Estimates for ideal, clean interfaces

According to ML-estimated r2SCAN+rVV10, Ccce AuSn4(010) on Cmcm CrB(010) has a work of separation of 3.1 J/m².
According to ML-estimated r2SCAN+rVV10, a tetragonal ZnCN₂(110)/trigonal BeF₂(101̄0) junction has a work of separation of 0.77 J/m².
According to ML-estimated r2SCAN+rVV10, the Ga(010)/spinel-type MgGa₂O₄(001) interface (remark: this method failed a lab check: a work of adhesion's change between two substrates) has a work of separation of 0.44 J/m².
According to ML-estimated r2SCAN+rVV10, P63/mmc Co(0001) on Pm-3m BaNbO3(111) has a work of separation of 3.18 J/m².
According to ML-estimated r2SCAN+rVV10, the V(110)/Sc-terminated aluminium diboride-type ScB₂(0001) interface (remark: this method has passed no lab check, and failed one on pairs that react) has a work of separation of 3.6 J/m².
At the ML-estimated r2SCAN+rVV10 level, an orthorhombic CaZrO₃(010)/tetragonal AgIn₅Se₈(001) junction shows a work of separation of 0.72 J/m².
According to ML-estimated r2SCAN+rVV10, Pm-3m Ba3SnO(110) on Fm-3m Mg2Si(110) (remark: this method failed a lab check: work of separation) has a work of separation of 0.8 J/m².
At the ML-estimated r2SCAN+rVV10 level, Pm-3m TbZn(110) on Pm-3m ScRh3(111) shows a work of separation of 3.44 J/m².
At the ML-estimated r2SCAN+rVV10 level, a hexagonal SrPd₅(101̄0)/olivine-type BeAl₂O₄(100) junction (remark: this method failed a lab check: work of separation) shows a work of separation of 2.18 J/m².
At the ML-estimated r2SCAN+rVV10 level, a half-Heusler LiAlSi(100)/cubic MgAl₂O₄(100) junction shows a work of separation of 2.11 J/m².
According to ML-estimated r2SCAN+rVV10, Pm-3m MgPd(100) on P42/mnm MgF2(100) (remark: this method failed a lab check: work of separation) has a work of separation of 0.8 J/m².
According to ML-estimated r2SCAN+rVV10, Pm-3n W(110) on Pm-3m LaMg(110) has a work of separation of 2.99 J/m².
At the ML-estimated r2SCAN+rVV10 level, a trigonal ZrSe₂(0001)/hexagonal Si₃N₄(0001) junction shows a work of separation of 0.49 J/m².
At the ML-estimated r2SCAN+rVV10 level, a hexagonal MoN(101̄0)/CrB-type NiB(010) junction shows a work of separation of 3.1 J/m².
At the ML-estimated r2SCAN+rVV10 level, C2/m NbTe2(20-1) on Pm-3m VTc(110) shows a work of separation of 1.96 J/m².
At the ML-estimated r2SCAN+rVV10 level, a cubic TbHg(111)/orthorhombic RuP₂(010) junction (remark: this method failed a lab check: work of separation) shows a work of separation of 2.79 J/m².
At the ML-estimated r2SCAN+rVV10 level, R-3 Pd20Te7(01-12) on P21/m HfTe3(001) shows a work of separation of 0.97 J/m².
At the ML-estimated r2SCAN+rVV10 level, a tetragonal ZrSiS(001)/orthorhombic HfSi₂(001) junction shows a work of separation of 1.19 J/m².
At the ML-estimated r2SCAN+rVV10 level, a TiSi₂(021) (Cmcm)/cubic Co₂MnSi(111) junction shows a work of separation of 4.45 J/m².
According to ML-estimated r2SCAN+rVV10, a trigonal SnSe₂(0001)/hexagonal CuScO₂(101̄0) junction has a work of separation of 0.37 J/m².
According to ML-estimated r2SCAN+rVV10, the Cu(111)/Al-terminated 312 MAX-type Ti₃AlC₂(0001) interface (remark: this method has passed no lab check, and failed one on pairs that react) has a work of separation of 3.21 J/m².
At the ML-estimated r2SCAN+rVV10 level, Fm-3m LaSe(100) on P63mc BeO(10-10) (remark: this method failed a lab check: work of separation) shows a work of separation of 1.23 J/m².
According to ML-estimated r2SCAN+rVV10, a fcc Pd(111)/tetragonal MgF₂(101) junction (remark: this method failed a lab check: work of separation) has a work of separation of 0.63 J/m².
At the ML-estimated r2SCAN+rVV10 level, a cubic LaB₆(111)/antifluorite Na₂Te(110) junction (remark: this method failed a lab check: work of separation) shows a work of separation of 0.65 J/m².